ML estimates (not first-principles results)

* non-crystalline SnO$_{1.556}$N$_{0.296}$: ML-r2SCAN+rVV10 (remark: a learned potential made the glass) elastic modulus (E) 120 GPa
* non-crystalline Sb$_{36}$Ge$_5$As$_{59}$: ML-r2SCAN+rVV10 (remark: a learned potential made the glass) elastic modulus (E) 33 GPa
* non-crystalline 42In$_2$O$_3$-30.4WO$_3$-24.6ZnO-2.9Ga$_2$O$_3$ (mol%): ML-r2SCAN+rVV10 (remark: a learned potential made the glass) elastic modulus (E) 88 GPa
* non-crystalline 28.8Sc$_2$O$_3$-48.5CaO-22.7Al$_2$O$_3$ (mol%): ML-r2SCAN+rVV10 (remark: a learned potential made the glass) elastic modulus (E) 106 GPa
* amorphous Zr49Bi40Ba11 oxide: ML-r2SCAN+rVV10 (remark: a learned potential made the glass) elastic modulus (E) 70 GPa
* amorphous Mn53P30Zr17 oxide: ML-r2SCAN+rVV10 (remark: a learned potential made the glass) elastic modulus (E) 59 GPa
* non-crystalline 58.1ZnO-16.3In$_2$O$_3$-25.6SnO$_2$ (mol%): ML-r2SCAN+rVV10 (remark: a learned potential made the glass) elastic modulus (E) 107 GPa
* a-Ni$_{54}$Ti$_{23}$Hf$_{23}$: ML-r2SCAN (remark: a learned potential made the glass; the modulus is about 15% above a fully relaxed glass's) elastic modulus (E) 107 GPa
* non-crystalline 79.5SiO$_2$-17.5Al$_2$O$_3$-3P$_2$O$_5$ (mol%): ML-r2SCAN+rVV10 (remark: a learned potential made the glass) elastic modulus (E) 74 GPa
* non-crystalline 56.2Ta$_2$O$_5$-29.7SiO$_2$-14.1TiO$_2$ (mol%): ML-r2SCAN+rVV10 (remark: a learned potential made the glass) elastic modulus (E) 86 GPa
* non-crystalline 47.8TiO$_2$-41.1WO$_3$-11.1Al$_2$O$_3$ (mol%): ML-r2SCAN+rVV10 (remark: a learned potential made the glass) elastic modulus (E) 68 GPa
* amorphous Co76B20Ti4: ML-r2SCAN (remark: a learned potential made the glass; the modulus is about 15% above a fully relaxed glass's) elastic modulus (E) 179 GPa